Estimated by a model fitted to DFT

Compound & Method & Remark & Work of separation [J/m²] \\
\hline
cubic PdCu$_{3}$ (110)/post-perovskite CaPtO$_{3}$ (110) stack & estimated r2SCAN+rVV10 & this method failed a lab check: work of separation & 2.85 \\
CrB-type TaB (111)/C49 ZrSi$_{2}$ (010) stack & estimated r2SCAN+rVV10 & - & 4.3 \\
cubic ZnS (100)/tetragonal Sr$_{4}$P$_{2}$O (001) stack & estimated r2SCAN+rVV10 & - & 1.39 \\
Pnma BaSi2O5(100) on R-3m RbLuO2(10-14) & estimated r2SCAN+rVV10 & - & 0.8 \\
P2/c ScTaO4(110) on Pnma ScAlO3(100) & estimated r2SCAN+rVV10 & - & 1.91 \\
Pbcn Rh2O3(100) on I41/a SrMoO4(001) & estimated r2SCAN+rVV10 & - & 1.94 \\
Ir (001)/MnP-type NiGe (011) interface & estimated r2SCAN+rVV10 & this method has passed no lab check, and failed one on pairs that react & 3.81 \\
hexagonal C (0001)/rhombohedral RbSmO$_{2}$ (10$\bar{1}$4) stack & estimated r2SCAN+rVV10 & this method failed a lab check: work of separation & 0.31 \\
NaCl-type ThSe (100)/cubic HfO$_{2}$ (111) stack & estimated r2SCAN+rVV10 & this method failed a lab check: work of separation & 1.15 \\
rhombohedral Sb (0001)/SiC (110) [F$\bar{4}$3m] stack & estimated r2SCAN+rVV10 & this method failed a lab check: work of separation & 1.35 \\
cubic GaP (111)A/cubic ZnS (111)B stack & estimated r2SCAN+rVV10 & - & 2.04 \\
low-BaSi$_{2}$O$_{5}$ (100)/hexagonal ZnS (0001)A stack & estimated r2SCAN+rVV10 & - & 0.19 \\
Pm-3m YAg(100) on P6/mmm LaCu2(0001) & estimated r2SCAN+rVV10 & - & 3.07 \\
Pm-3m ScPd3(111) on Pnma NdBO3(011) & estimated r2SCAN+rVV10 & this method failed a lab check: work of separation & 1.55 \\
cubic YPt$_{3}$ (100)/hexagonal LaZn$_{5}$ (10$\bar{1}$0) stack & estimated r2SCAN+rVV10 & - & 4.28 \\
cubic FeCo (110)/hexagonal Cr$_{2}$AlC (0001) stack & estimated r2SCAN+rVV10 & - & 5.64 \\
rhombohedral InBO$_{3}$ (10$\bar{1}$4)/rhombohedral MgCO$_{3}$ (10$\bar{1}$4) stack & estimated r2SCAN+rVV10 & - & 1.69 \\
α-W (111)/rhombohedral RbLuS$_{2}$ (10$\bar{1}$4) stack & estimated r2SCAN+rVV10 & this method failed a lab check: work of separation & 1.45 \\
B2 PrHg (100)/cubic HfO$_{2}$ (110) stack & estimated r2SCAN+rVV10 & this method failed a lab check: work of separation & 1.72 \\
α-Ta (110)/tetragonal MnO$_{2}$ (110) stack & estimated r2SCAN+rVV10 & this method failed a lab check: work of separation & 3.77 \\
P4/nmm PrOBr(001) on R-3m RbDyO2(0001) & estimated r2SCAN+rVV10 & - & 0.19 \\
bct In (101)/monoclinic HfZrO$_{4}$ (10$\bar{2}$) [ferroelectric hafnia (210)] stack & estimated r2SCAN+rVV10 & this method failed a lab check: work of separation & 0.82 \\
tetragonal Ta$_{2}$B (001)/tetragonal Cu$_{2}$ZnSiTe$_{4}$ (001) stack & estimated r2SCAN+rVV10 & this method failed a lab check: work of separation & 2.99 \\
cubic TiW (100) [bcc (100)]/tetragonal Nb$_{4}$O$_{5}$ (100) stack & estimated r2SCAN+rVV10 & - & 4.3 \\